Predictions of a model fitted to DFT for real and hypothetical materials:

melt-quenched amorphous Na9Si38Se53 / ML-r²SCAN (remark: a learned potential made the glass) / static relative permittivity: 7.43
melt-quenched amorphous 73.8SiO2·12.5Al2O3·6.5B2O3·7.1MgO / ML-r²SCAN (remark: a learned potential made the glass) / static relative permittivity: 4.63
melt-quenched amorphous In18Ge20Te56S6 / ML-r²SCAN (remark: a learned potential made the glass) / static relative permittivity: 25.0
melt-quenched amorphous 56SnO2·24GeO2·20ZrO2 / ML-r²SCAN (remark: a learned potential made the glass) / static relative permittivity: 14.3
amorphous Zn49Sn24In22As5 oxide / ML-r²SCAN (remark: a learned potential made the glass) / static relative permittivity: 14.6
melt-quenched amorphous 87BaO·13Ta2O5 / ML-r²SCAN (remark: a learned potential made the glass) / static relative permittivity: 16.0
melt-quenched amorphous 91.3CaO·5.4Sc2O3·3.3Y2O3 / ML-r²SCAN (remark: a learned potential made the glass) / static relative permittivity: 14.6
amorphous Y74Nb20Ti6 oxide / ML-r²SCAN (remark: a learned potential made the glass) / static relative permittivity: 20.8
melt-quenched amorphous Si0.82Mg0.18O0.763N0.705 / ML-r²SCAN (remark: a learned potential made the glass) / static relative permittivity: 7.38
melt-quenched amorphous Al0.47Hf0.41Zr0.12O0.901N0.576 / ML-r²SCAN (remark: a learned potential made the glass) / static relative permittivity: 17.3
melt-quenched amorphous Si0.95Al0.05O0.987N0.658 / ML-r²SCAN (remark: a learned potential made the glass) / static relative permittivity: 5.81
amorphous Ge96Ca4 oxynitride with 60% N / ML-r²SCAN (remark: a learned potential made the glass) / static relative permittivity: 10.5
melt-quenched amorphous 77.3WO3·20.2B2O3·2.5Bi2O3 / ML-r²SCAN (remark: a learned potential made the glass) / static relative permittivity: 9.1
melt-quenched amorphous 67TiO2·33PbO / ML-r²SCAN (remark: a learned potential made the glass) / static relative permittivity: 29.3
melt-quenched amorphous 60SiO2·28.9ZrO2·11.1B2O3 / ML-r²SCAN (remark: a learned potential made the glass) / static relative permittivity: 6.50
amorphous W58Ta29Nb13 oxide / ML-r²SCAN (remark: a learned potential made the glass) / static relative permittivity: 14.1
amorphous In75Si17Ge8 oxide / ML-r²SCAN (remark: a learned potential made the glass) / static relative permittivity: 13.4
melt-quenched amorphous Al39Si29Se32 / ML-r²SCAN (remark: a learned potential made the glass) / static relative permittivity: 11.4
melt-quenched amorphous 40TiO2·32ZrO2·28HfO2 / ML-r²SCAN (remark: a learned potential made the glass) / static relative permittivity: 24.1
melt-quenched amorphous Si24As25Se51 / ML-r²SCAN (remark: a learned potential made the glass) / static relative permittivity: 7.46
melt-quenched amorphous Ge19As18Se63 / ML-r²SCAN (remark: a learned potential made the glass) / static relative permittivity: 9.0
amorphous Ge53S38Te9 / ML-r²SCAN (remark: a learned potential made the glass) / static relative permittivity: 21.5
melt-quenched amorphous K0.62Y0.38O0.536N0.23 / ML-r²SCAN (remark: a learned potential made the glass) / static relative permittivity: 14.1
melt-quenched amorphous Al0.93Zn0.07O0.477N0.659 / ML-r²SCAN (remark: a learned potential made the glass) / static relative permittivity: 9.8